Machine-learning estimates, not calculations

Q: What does surrogate HSE06 give for interstitial Ga with one Sr atom in place of a host Ga atom as its nearest neighbour in β-Ga2O3 (remark: shallow levels aren't counted)?
A: The transition level above valence band (+2/0) is 4.03 eV.

Q: What does ML-estimated HSE06 give for a nearest-neighbor pair of a Lu atom occupying a Si site and a B atom occupying a Si site in silicon (remark: shallow levels aren't counted)?
A: The location of ε(+1/0) above the valence band edge is 0.12 eV.

Task: estimate the ML-estimated HSE06 result for the first-neighbour pair formed by one Ti atom in place of a host In atom and the Sc_In substitutional defect in bixbyite In2O3 (remark: shallow levels aren't counted).
Answer: transition level for +2/+1 relative to the VBM 0.15 eV

Task: estimate the surrogate HSE06 result for Ga on Cu's site next to interstitial Li in cuprite Cu2O (remark: shallow levels aren't counted).
Answer: +1/0 thermodynamic level (from VBM) 1.8 eV

Task: estimate the surrogate HSE06 result for a nearest-neighbor pair of a Cu atom at an interstitial site and Te at an O site in anatase TiO2 (remark: shallow levels aren't counted).
Answer: ε(+4/+3) above the valence band maximum 1.78 eV

Task: estimate the ML-predicted HSE06 result for a complex of N in place of one O atom and Sc replacing an Al atom in theta-Al2O3 (remark: shallow levels aren't counted).
Answer: E(0/-1) − E_VBM 2.63 eV

Q: What does ML-predicted HSE06 give for the Fe_Zr substitutional defect paired with Ti at a site normally held by Hf at nearest-neighbour distance in Hf0.5Zr0.5O2 in hafnia's polar orthorhombic form, with Hf and Zr in alternate (001) planes (remark: shallow levels aren't counted)?
A: The energy of the -3/-4 transition above the valence band top is 5.34 eV.

Task: estimate the estimated HSE06 result for the first-neighbour pair formed by the Si_C substitutional defect and a single Mg atom replacing Si in 4H-SiC in P63mc (remark: shallow levels aren't counted).
Answer: transition level above valence band (0/-1) 1.39 eV

Task: estimate the ML-predicted HSE06 result for the Br_Te-Ta_Cd complex in zinc-blende CdTe in F-43m (remark: shallow levels aren't counted).
Answer: transition level for +2/+1 relative to the VBM 1.45 eV

Q: What does surrogate HSE06 give for Al substituting for W paired with Li in place of one W atom in 2H-WSe2 (remark: shallow levels aren't counted)?
A: The -2/-3 charge-state transition energy above the VBM is 1.02 eV.

Task: estimate the ML-HSE06 result for the Li_W-V_W complex in tungstenite (WS2) in P63/mmc (remark: shallow levels aren't counted).
Answer: transition level above valence band (0/-1) 0.18 eV

Task: estimate the estimated HSE06 result for substitutional Ca on the B sublattice next to O substituting for N in bulk hexagonal BN (remark: shallow levels aren't counted).
Answer: 0/-1 level, VBM-referenced 5.29 eV

Q: What does surrogate HSE06 give for C on Si's site next to interstitial Cr in SiGe, ordered as zinc blende (the real alloy is random) (remark: shallow levels aren't counted)?
A: The position of the +2/+1 level above the VBM is 0.03 eV.

Q: What does ML-estimated HSE06 give for Se on As's site next to Si on Ga's site in zinc-blende GaAs (remark: shallow levels aren't counted)?
A: The transition level above valence band (+2/0) is 1.11 eV.

Task: estimate the ML-HSE06 result for a nearest-neighbor pair of interstitial lithium and a cadmium atom occupying a germanium site in rutile GeO2 in P42/mnm (remark: shallow levels aren't counted).
Answer: transition level above valence band (+1/0) 0.49 eV

Q: What does ML-estimated HSE06 give for the nearest-neighbour pair of B occupying one Ca site and the Hf-on-Ca substitution in fluorite CaF2 (remark: shallow levels aren't counted)?
A: The transition level for +3/+1 relative to the VBM is 6.63 eV.

Q: What does estimated HSE06 give for Mg replacing a Si atom next to substitutional Re on the Si sublattice in β-Si3N4 (remark: shallow levels aren't counted)?
A: The ε(0/-1) above the valence band maximum is 1.88 eV.

Q: What does ML-estimated HSE06 give for the Hf_Mo-Na_Mo pair in 2H-MoS2 (remark: shallow levels aren't counted)?
A: The 0/-1 thermodynamic level (from VBM) is 0.07 eV.

Q: What does surrogate HSE06 give for Nb replacing an In atom next to a Cr atom at an interstitial site in crystalline InGaZnO4, with Ga and Zn ordered in rows (remark: shallow levels aren't counted)?
A: The thermodynamic +3/+2 level above the valence band is 1.89 eV.

Q: What does ML-predicted HSE06 give for the Co interstitial as a nearest neighbour of interstitial Be in wurtzite GaN in P63mc (remark: shallow levels aren't counted)?
A: The +3/+1 ionization level above the VBM is 2.8 eV.

Task: estimate the estimated HSE06 result for interstitial C and a single Mo atom replacing Zr on neighbouring sites in zircon, ZrSiO4 (remark: shallow levels aren't counted).
Answer: energy of the 0/-1 transition above the valence band top 4.41 eV

Q: What does ML-hybrid DFT (HSE06) give for the vanadium interstitial next to the Fe interstitial in monoclinic HfO2 in P21/c (remark: shallow levels aren't counted)?
A: The (+1/0) thermodynamic transition level above the valence band edge is 4.03 eV.

Q: What does ML-estimated HSE06 give for the nearest-neighbour pair of Na at a site normally held by Si and a single Sc atom replacing Si in hafnon, HfSiO4 (remark: shallow levels aren't counted)?
A: The transition level above valence band (-1/-2) is 1.76 eV.

Q: What does ML-predicted HSE06 give for selenium at an oxygen site beside lithium on the zinc site in wurtzite ZnO (remark: shallow levels aren't counted)?
A: The +1/0 charge-state transition energy above the VBM is 0.88 eV.